ML estimates for materials that may not exist.

[ML-r2SCAN and r2SCAN+rVV10] Ba₂CdAs₂ (Ibam): static dielectric constant = 20
[ML-HSEsol] CdZnGeS₄ (I-4): static dielectric constant = 8
[ML-r²SCAN] Sr₂LuNbO₆ (Cmm2): static dielectric constant = 32
[ML-r2SCAN and PBEsol+U] HgRu3Br6O4 (Pmc21): static dielectric constant = 15
[ML-r2SCAN and r2SCAN+rVV10] TlBiSe₂ (P-3m1): static dielectric constant = 66
[ML-r2SCAN and r2SCAN+rVV10] AlPO₃ (R-3): static dielectric constant = 6.2
[ML-r²SCAN] RbSr2IO6 (R-3): static dielectric constant = 10
[ML-r²SCAN] Ca₂GeO₄ (Pna2₁): static dielectric constant = 10
[ML-r2SCAN+U and HSE06] FrRbIn₂NiO₆ (P2₁): static dielectric constant = 10
[ML-r2SCAN and r2SCAN+rVV10] RbCaI₃ (P-1): static dielectric constant = 6.5
[ML-r²SCAN] La₅YO₈(NO₃)₂ (P-1): static dielectric constant = 14
[ML-r2SCAN and HSE06] Sr₃CrN₃ (Cmcm): static dielectric constant = 16
[ML-r²SCAN] C₅H₁₀Cl₃MoO₂ (P-1): static dielectric constant = 4.2
[ML-HSEsol] NbV2O6 (Pca21): static dielectric constant = 31
[ML-r²SCAN] MgNb2O6 (P42/mnm): static dielectric constant = 55
[ML-r2SCAN+U] Li₂₁Ti₈Cu₃F₄₈ (P2₁): static dielectric constant = 10